Machine-learning estimates, not calculations

Calculations on monoclinic Sr₂Ru₃O₁₀(100) with an orthorhombic IrSi(010) overlayer with ML-r2SCAN+rVV10 yield a work of interfacial separation of 2.88 J m-2.